Surrogate-model predictions

ML-estimated HSE06 run on 3C-SiC [F-43m], complex of Ag replacing a Si atom and a Cl_i interstitial finished: fixed-charge binding energy (q = 0) = 1.44 eV
ML-estimated HSE06 run on zinc-blende GaP [F-43m], Ca on Ga's site next to Mn on Ga's site finished: equilibrium binding energy at mid-gap = -0.29 eV
ML-estimated HSE06 run on β-Ga2O3, 1NN complex of the C-on-Ga substitution with Zn occupying one Ga site finished: binding energy of the complex formed via C_Ga(+1) + Zn_Ga(0) → C_Ga–Zn_Ga(+1) = 0.84 eV
ML-HSE06 run on α-quartz SiO2, C_Si-Li_Si pair finished: association energy for C_Si(0) + Li_Si(-3) → C_Si–Li_Si(-3) = 0.81 eV
ML-HSE06 run on α-Al2O3, Ni atom at an interstitial site, q = +1 finished: migration enthalpy = 2.03 eV
ML-estimated HSE06 run on baddeleyite-type HfO2, B_Hf-Cu_i pair finished: binding energy of the complex formed via B_Hf(0) + Cu_i(+2) → B_Hf–Cu_i(+2) = 1.98 eV
ML-estimated HSE06 run on zinc-blende AlAs, one Na atom in place of a host Al atom immediately neighbouring the La_Al substitutional defect finished: binding energy (positive if they attract) (La_Al(0) + Na_Al(0) → La_Al–Na_Al(0)) = 0.27 eV
ML-estimated r2SCAN run on bixbyite Y2O3, Pd_i, q = +3 finished: migration barrier = 1.62 eV